| Formula | Symmetry | Functional | Remark | Result |
|---|---|---|---|---|
| Cu₃PSe₂S₂ | Pmn2₁ | ML-r2SCAN+rVV10 | without LO-TO splitting | ω_max(Γ) 452 cm⁻¹ |
| TeCrGa | P3m1 | ML-HSE06 hybrid DFT | - | estimated E_gap 0.0 eV |
| amorphous Sr43Al36Si21 oxide | - | an ML model of a learned potential | - | mass density (ρ) 3.5 g/cm3 |
| CsNa₄MgH₇ | P6₃mc | ML-r2SCAN meta-GGA | - | estimated E_gap 3.8 eV |
| Ca₂Pd₂Sn | C2/c | ML-r2SCAN meta-GGA | - | electron-phonon resistivity at 300 K 34 uOhm cm |
| Y₂MnMgO₆ | P2₁/c | ML-r2SCAN meta-GGA | - | bulk modulus B0 180 GPa |
| LaPt₅/ZnTe(001) | - | ML-r2SCAN meta-GGA | - | specific interface energy γi 0.4 J m⁻² |
| amorphous 76ZnO–16HfO₂–8MgO (mol%) | - | ML-r2SCAN+rVV10 | a learned potential made the glass | Young's modulus (Y) 100 GPa |